Approximate values from a learned model for known or invented materials:

At the ML-r²SCAN level, Ba2PdPtGa6 in R-3m shows a longitudinal acoustic velocity of 4.0 km/s.
At the ML-r²SCAN level, PtGe13Si17P in P6422 shows a longitudinal acoustic velocity of 6.4 km/s.
According to ML-r²SCAN, YCu3Ag35Se5 in Pm-3n has a longitudinal acoustic velocity of 3.6 km/s.
According to ML-r²SCAN, Sc6Mg5Ag in Cmmm has a longitudinal acoustic velocity of 5.6 km/s.
According to ML-r²SCAN, La2Zr2Al10InRu10 in P1 has a longitudinal acoustic velocity of 5.5 km/s.
According to ML-r²SCAN, NiRh4Ga3 in Pmmm has a longitudinal acoustic velocity of 5.6 km/s.
At the ML-r²SCAN level, Ca2AuGa3Al4 in P-4m2 shows a longitudinal acoustic velocity of 4.9 km/s.
According to ML-r²SCAN, Cr3WV2 in Fmm2 has a longitudinal acoustic velocity of 5.6 km/s.
According to ML-r2SCAN+rVV10, LaEu4Bi3Ir2O7 in I4mm has a longitudinal acoustic velocity of 3.7 km/s.
At the ML-r2SCAN+rVV10 level, Ba2HfTe4 in Pbam shows a longitudinal acoustic velocity of 3.1 km/s.
According to ML-r²SCAN, Ag3Ti2Zn in Pbam has a longitudinal acoustic velocity of 4.4 km/s.
At the ML-r²SCAN level, Sc5C4O in C2/m shows a longitudinal acoustic velocity of 9.0 km/s.
At the ML-r2SCAN+rVV10 level, AcU3Cu3Ge3SbS18 in P-1 shows a longitudinal acoustic velocity of 3.8 km/s.
At the ML-r²SCAN level, CuCoO4 in P2/m shows a longitudinal acoustic velocity of 7.4 km/s.
At the ML-r²SCAN level, Ba3Cu5I2O7 in P2_1/c shows a longitudinal acoustic velocity of 4.0 km/s.
According to ML-r²SCAN, WPdB2 in P6_3/mmc has a longitudinal acoustic velocity of 6.1 km/s.
According to ML-r²SCAN, MgZr2TeRuSe5 in P21/c has a longitudinal acoustic velocity of 4.0 km/s.
According to ML-r²SCAN, SrB2O3F2 in P31m has a longitudinal acoustic velocity of 6.2 km/s.
According to ML-r2SCAN+rVV10, GaGeMg in R-3m has a longitudinal acoustic velocity of 4.4 km/s.
At the ML-r²SCAN level, ZrIrP in Pnma shows a longitudinal acoustic velocity of 5.8 km/s.
According to ML-r²SCAN, NaTiSb2 in R-3m has a longitudinal acoustic velocity of 3.5 km/s.
At the ML-r2SCAN+rVV10 level, B13H9CdP5S5 in P-1 shows a longitudinal acoustic velocity of 3.6 km/s.
According to ML-r²SCAN, La2Mg3Fe2 in Amm2 has a longitudinal acoustic velocity of 4.0 km/s.
According to ML-r²SCAN, TaCr2B2Mo5Ir2 in P4/mmm has a longitudinal acoustic velocity of 6.1 km/s.